Surrogate-model predictions

* R-3m PdCoO2(0001) on I41/amd SrCu2O2(100): ML-estimated r2SCAN+rVV10 (remark: this method failed a lab check: work of separation) W_sep 2.14 J/m²
* orthorhombic GeS(100) on a tetragonal AgYTe2(101) substrate: ML-estimated r2SCAN+rVV10 W_sep 0.31 J/m²
* Ag(001)/LiCl(001) interface: ML-estimated r2SCAN+rVV10 (remark: this method failed a lab check: a work of adhesion's change between two substrates) W_sep 0.38 J/m²
* PbFCl-type BaHBr(001) on a cubic PbTiO3(100) substrate: ML-estimated r2SCAN+rVV10 W_sep 0.39 J/m²
* rhombohedral PdCoO2(01-15) on a tetragonal NbPd3(112) substrate: ML-estimated r2SCAN+rVV10 W_sep 3.16 J/m²
* loellingite FeAs2(001) on a 4H SiC(0001)B substrate: ML-estimated r2SCAN+rVV10 W_sep 2.99 J/m²
* fcc Ag(111) on a tetragonal CoGa3(111) substrate: ML-estimated r2SCAN+rVV10 W_sep 1.89 J/m²
* hexagonal LiPd(10-10) on a hexagonal MoSe2(0001) substrate: ML-estimated r2SCAN+rVV10 (remark: this method failed a lab check: work of separation) W_sep 1.28 J/m²
* trigonal ZrSe2(0001) on a β-Ag2MoO4(111) substrate: ML-estimated r2SCAN+rVV10 W_sep 0.51 J/m²
* TaN(11-20) [P-62m] on a tetragonal W5Si3(110) substrate: ML-estimated r2SCAN+rVV10 W_sep 2.98 J/m²
* orthorhombic Ag3Sn(100) on a cubic V3Sb(111) substrate: ML-estimated r2SCAN+rVV10 W_sep 2.61 J/m²
* chalcopyrite MgGeP2(101) on a tetragonal AgGaSe2(101) substrate: ML-estimated r2SCAN+rVV10 W_sep 1.13 J/m²
* P63mc GaN(0001)A on P-3m1 CaMg2N2(0001): ML-estimated r2SCAN+rVV10 W_sep 1.9 J/m²
* fcc Au(110) on a hexagonal Pd2Si(10-10) substrate: ML-estimated r2SCAN+rVV10 W_sep 2.64 J/m²
* Ni(001)/MoN(0001) interface: ML-estimated r2SCAN+rVV10 (remark: this method has passed no lab check, and failed one on pairs that react) W_sep 3.9 J/m²
* Cmce Ga(100) on P42/mnm IrO2(101): ML-estimated r2SCAN+rVV10 W_sep 2.68 J/m²
* anti-ThCr2Si2-type Gd2BiO2(001) on a cubic PbTe(110) substrate: ML-estimated r2SCAN+rVV10 (remark: this method failed a lab check: work of separation) W_sep 1.48 J/m²
* rhombohedral Sr2NI(10-14) on a cubic HfO2(110) substrate: ML-estimated r2SCAN+rVV10 W_sep 1.26 J/m²
* P4/mmm MnPt(101) on Fm-3m Ir2P(110): ML-estimated r2SCAN+rVV10 W_sep 3.62 J/m²
* Pm-3m ErMg(111) on Pmmn RuB2(100): ML-estimated r2SCAN+rVV10 W_sep 3.58 J/m²
* tetragonal ZrS(001) on a monoclinic As2Te3(001) substrate: ML-estimated r2SCAN+rVV10 (remark: this method failed a lab check: work of separation) W_sep 0.6 J/m²
* cubic CdTe(110) on a cubic ScAuSn(110) substrate: ML-estimated r2SCAN+rVV10 W_sep 1.48 J/m²
* Fe(110)/polar orthorhombic hafnia-structured HfO2(110) interface: ML-estimated r2SCAN+rVV10 (remark: this method failed a lab check: a work of adhesion's change between two substrates) W_sep 2.2 J/m²
* cubic TmMg(100) on a hexagonal WC(10-10) substrate: ML-estimated r2SCAN+rVV10 W_sep 4.09 J/m²